# Predictions of a model fitted to DFT for known or invented materials

At the ML-r2SCAN meta-GGA level, cubic ScPt2 [Fd-3m] shows a resistivity at 300 K of 46.2 μΩ cm. According to ML-r2SCAN+rVV10 with HSE06 band edges, the Cu (110)/BiOBr monolayer contact (remark: this method failed a lab check) has an electron barrier of -0.58 eV.